Neural-network predictions for possibly hypothetical materials (not first-principles results)

Calculations on cerium disulfide (CeS2) in No. 166 with ML-r2SCAN+rVV10 and r2SCAN yield a total infrared intensity of 1990 km/mol.
With ML-r2SCAN with HSE06 band edges, we obtain for a Mo_Re center in Li5ReO6 in No. 12 (remark: further charges may be stable) a transition level below conduction band (0/-1) of 2.3 eV.
Calculations on Ba3Pt4Bi4 in Immm with ML-r2SCAN+rVV10 yield an interband ε2 (1.5 eV) of 17.
Calculations on Na2Cu2Si4O11 in No. 2 with ML-DFT-r2SCAN yield a hydrostatic bulk modulus of 56 GPa.